crystal, space group, method, static dielectric constant
triclinic BaCu2S3SiTe, No. 1, ML-r2SCAN meta-GGA, 11.3
monoclinic germanium(IV) sulfate, No. 15, ML-r2SCAN and r2SCAN+rVV10, 4.67
triclinic Cu18FeN4O36Sr7, No. 2, "ML-r2SCAN+U, with HSE06's ε∞", 10.6
BaMo2(P2O7)2, C2/c, ML-r2SCAN+U and HSE06, 8.3